Estimates, from a fitted model

For each compound: ML-estimated elastic stiffness constant C12 [GPa]; ML-estimated heat of formation [eV atom⁻¹]; ML-estimated incompressibility [GPa]; ML-estimated heat conductivity [W/(m K)]; ML-estimated shear modulus μ [GPa]
Co1 Cr1 Rh1, 160 -0.04 207 28.2 110
Os0.972Au0.028, 240 0.00 400 88 257
CuPbS3, 32 -0.30 41.4 1.15 18.2
Hf0.42Nd0.58O1.909, 120 -3.8 167 2.45 86
SnMo2O8, 51 -1.9 44.0 3.86 27.0
BaGe2.9Al0.1, 27 -0.46 39.6 4.25 22.7
Fe2 Ni1 S1, 110 -0.29 134 8.6 48.4
Nb2 O1, 140 -1.4 231 25.0 105
As1.97P0.03O3, 11 -1.4 18.2 1.95 13.9
K4Os (I4/m), 6.2 0.23 7.0 14.9 2.67
Pd0.95Pt0.05, 170 -0.02 199 64 49.1
Si8C7 (P4332), 120 -0.32 219 198 185
LuSeF, 46 -3.0 70 4.26 39.2
KSrCl3, 11 -2.6 22.8 1.53 11.0
Al12 Hf1, 48 -0.15 82 35.7 44.6
MnSi1.96Ge0.04, 74 -0.27 149 8.0 118